Learned estimates of DFT results for real and hypothetical materials

ML-r2SCAN meta-GGA run on Y3AuO (Pm-3m) finished: formation energy from the elements = -1.65 eV per atom
ML-r2SCAN meta-GGA run on Ge4SiO4Se6 (I-4, no. 82) finished: formation energy from the elements = -1.06 eV per atom
ML-r2SCAN meta-GGA run on AgIn9TlYLi6 (P21/m, no. 11) finished: formation energy from the elements = -0.31 eV per atom
ML-r2SCAN+rVV10 run on MgCa5N (Immm, no. 71) finished: formation energy from the elements = -0.37 eV per atom
ML-r2SCAN meta-GGA run on Mn7Nb2Sn3Te7 (P-4m2) finished: formation energy from the elements = -0.32 eV per atom
ML-r2SCAN+rVV10 run on Mn3Sr6Ba2GeTe4 (P1, no. 1) finished: formation energy from the elements = -1.07 eV per atom
ML-r2SCAN meta-GGA run on Pt6Cu8Ga8InTi5 (P4mm, no. 99) finished: formation energy from the elements = -0.50 eV per atom
ML-HSEsol run on Sn8Be7CuSb16 (I-4, no. 82) finished: formation energy from the elements = -0.01 eV per atom
ML-r2SCAN+rVV10 run on Cd3Mg5Br16 (Aea2) finished: formation energy from the elements = -1.43 eV per atom
ML-r2SCAN meta-GGA run on Hf2BSn (P63/mmc, no. 194) finished: formation energy from the elements = -0.66 eV per atom
ML-r2SCAN meta-GGA run on Au5Ag40Zn10Yb (P2, no. 3) finished: formation energy from the elements = -0.07 eV per atom
ML-r2SCAN meta-GGA run on Hf3LiN4 (I-43m, no. 217) finished: formation energy from the elements = -1.78 eV per atom
ML-r2SCAN meta-GGA run on TlInDy (P-62m, no. 189) finished: formation energy from the elements = -0.41 eV per atom
ML-r2SCAN+rVV10 run on V2TiSe4S2 (P-3m1, no. 164) finished: formation energy from the elements = -1.03 eV per atom
ML-r2SCAN meta-GGA run on Re4CrAlTi5Ta2 (Pm, no. 6) finished: formation energy from the elements = -0.35 eV per atom
ML-r2SCAN+rVV10 run on Ta3GaCd2Tl2O14 (C2/m, no. 12) finished: formation energy from the elements = -2.19 eV per atom